# Neural-network predictions (not simulated directly)

compound	space group	case	method	remark	result
Tl2TiS3	C2/c, monoclinic	(10-2) surface plane	ML-r²SCAN+rVV10	-	surface energy γ 0.31 J/m^2
Sr3Ti2O7	Ccce, orthorhombic	(001) surface plane, from the bulk band edges	ML-r2SCAN	-	valence band maximum below the vacuum level 5.04 eV
MgSb4O11	P6322	-	ML-r²SCAN+rVV10	-	predicted band-gap energy 1.88 eV
BaNb4O6 (001) grown on InSb (110)	-	-	ML-r²SCAN+rVV10	this method failed a lab check	work of separation 0.68 J/m^2
Cs3TaSe4	I-43m, cubic	-	ML-r²SCAN and r²SCAN+rVV10	-	static dielectric constant 6.48
Ti7B31CN39	P21212, orthorhombic	-	ML-r2SCAN	-	bulk modulus B_0 235 GPa
LiTaS3	Cmcm, orthorhombic	Li-site vacancy	ML-r²SCAN with HSE06 band edges	further charges may be stable	(-/0) CTL above the VBM 0.03 eV
ZrTe2O8	P213, cubic	-	ML-r2SCAN	-	ion-clamped dielectric constant (r²SCAN) 3.41
Bi4Ge3O12 (100) on cubic GeTe (100)	-	-	ML-r²SCAN+rVV10 with HSE06 band edges	-	band offset VBM(film) − VBM(substrate) -3.35 eV
amorphous Ta76La24 oxide	-	-	ML-r²SCAN+rVV10	a learned potential made the glass	Young's modulus 86 GPa
CaSr3Ti	Pmn21, orthorhombic	-	ML-r²SCAN+rVV10	-	ΔE_f 0.17 eV/atom
PbSc2Te4	I4cm, tetragonal	-	ML-G0W0 with spin-orbit coupling	-	predicted band-gap energy 0.97 eV